# Values estimated by a neural network for real and hypothetical materials

formula & space group & case & theory & remark & result \\
\hline
YSi$_{2}$ (10$\bar{1}$0) (P6/mmm)/HfO$_{2}$ (111) (P2$_{1}$/c) stack & - & - & ML-r2SCAN+rVV10 with HSE06 band edges & this method failed a lab check & electron Schottky barrier 1.51 eV \\
La3Al2In3 & P-62m & (10-10) surface & ML-DFT-r2SCAN & - & WF 3.19 eV \\
Tc$_{2}$MoTi & Fm$\bar{3}$m, cubic & - & ML-DFT-r2SCAN & - & ρ(300 K) 10.7 micro-ohm cm \\
amorphous Ge–As–Se (56 at.% Ge, 6 at.% As and 38 at.% Se) & - & - & ML-r2SCAN+rVV10 & a learned potential made the glass & formation energy per atom (E$_{form}$) -0.04 eV/atom \\
BeMgS$_{2}$ & I$\bar{4}$2d, tetragonal & (101)-oriented surface & ML-r2SCAN+rVV10 & - & ionization energy 6.38 eV \\
Ti$_{3}$Pt$_{5}$ on a Si (111) substrate, with interfacial Ba & - & - & ML-r2SCAN with HSE06 band edges & this method failed a lab check & electron Schottky barrier 0.50 eV \\
MgLaBa$_{5}$Ge$_{6}$ & P1, triclinic & - & ML-DFT-r2SCAN & - & modulus of rigidity (G) 22.6 GPa \\
Pd (111) in contact with W$_{5}$Si$_{3}$ (101) & - & - & ML-r2SCAN+rVV10 & this method failed a lab check & work of separation 4.51 J/m2 \\
amorphous boron silicon oxide (Si/(B+Si) = 0.27) & - & - & ML-r2SCAN+rVV10 & a learned potential made the glass & Young's modulus E 31.9 GPa \\
CoF$_{3}$ & R$\bar{3}$c, rhombohedral & (21$\bar{3}$1)-oriented surface & ML-r2SCAN+U & - & surface energy per unit area 0.84 J/m2 \\
stack with Zr oxide between amorphous SiO$_{2}$ and amorphous HfO$_{2}$ at a coverage of 10.9×10¹⁴ cations/cm² & - & - & ML-DFT-r2SCAN & a learned potential made the glass; this method failed a lab check; the HfO2 is largely crystalline & ΔV$_{th}$ -0.091 V \\
amorphous Hf49La44Cu7 oxide & - & - & ML-r2SCAN+rVV10 & a learned potential made the glass & formation energy per atom (E$_{form}$) -3.65 eV/atom \\